Estimated by a model fitted to DFT

| formula | theory | remark | ideal work of separation (W_sep) [J/m2] |
|---|---|---|---|
| Ta (110) deposited on ZnGeO₃ (0001) | surrogate r2SCAN+rVV10 | this method failed a lab check: work of separation | 1.64 |
| Mo₃Si (100) deposited on Ni₂Si (001) | surrogate r2SCAN+rVV10 | - | 4.68 |